Surrogate-model predictions

ML-r²SCAN+rVV10 run on orthorhombic BeSiN2(010)/trigonal CdAs2O6(10-10) interface finished: work of separation = 3.58 J m⁻²
ML-r²SCAN+rVV10 run on β-DyH2(110)/scheelite-type CaZnF4(001) interface (remark: this method failed a lab check: work of separation) finished: work of separation = 1.18 J m⁻²
ML-r²SCAN+rVV10 run on Fm-3m TaN(100) on Cmcm ZrGe2(010) finished: work of separation = 2.73 J m⁻²
ML-r²SCAN+rVV10 run on orthorhombic PtGeSe(010)/trigonal SrMg2As2(10-11) interface finished: work of separation = 0.6 J m⁻²
ML-r²SCAN+rVV10 run on hexagonal Re(10-11)/L12 Ni3Si(100) interface finished: work of separation = 5.95 J m⁻²
ML-r²SCAN+rVV10 run on P-3m1 Ti2O(10-10) on Pm-3m Sc3InN(110) finished: work of separation = 2.82 J m⁻²
ML-r²SCAN+rVV10 run on Fd-3m LaNi2(110) on P42/mmc PtS(101) (remark: this method failed a lab check: work of separation) finished: work of separation = 2.89 J m⁻²
ML-r²SCAN+rVV10 run on chalcopyrite CuBS2(101)/cubic C(100) interface finished: work of separation = 2.17 J m⁻²
ML-r²SCAN+rVV10 run on hexagonal LaGa2(0001)/Cu3Au-type NbIr3(111) interface finished: work of separation = 3.8 J m⁻²
ML-r²SCAN+rVV10 run on orthorhombic YCuS2(001)/trigonal Er2O2Se(0001) interface finished: work of separation = 0.57 J m⁻²
ML-r²SCAN+rVV10 run on hexagonal MnAs(10-10)/hexagonal TaB2(10-11) interface finished: work of separation = 1.61 J m⁻²
ML-r²SCAN+rVV10 run on tetragonal Sn(110)/ε-Ni3N(11-21) interface finished: work of separation = 2.73 J m⁻²
ML-r²SCAN+rVV10 run on tetragonal NbAs(103)/hexagonal TlInS2(0001) interface (remark: this method failed a lab check: work of separation) finished: work of separation = 0.53 J m⁻²
ML-r²SCAN+rVV10 run on hexagonal Zr3Al3C5(0001)/cubic TiRu(110) interface finished: work of separation = 3.3 J m⁻²
ML-r²SCAN+rVV10 run on monoclinic Cu6Sn5(110)/tetragonal BaMoO4(001) interface (remark: this method failed a lab check: work of separation) finished: work of separation = 0.55 J m⁻²
ML-r²SCAN+rVV10 run on Fm-3m Rh(111) on Fm-3m Na2O(111) (remark: this method failed a lab check: work of separation) finished: work of separation = 0.63 J m⁻²